Estimated by a model fitted to DFT

Q: What does surrogate DFT (r2SCAN) give for interstitial Cr diffusion in 4H-SiC (#186) (+3 charge state)?
A: The migration barrier is 2.95 eV.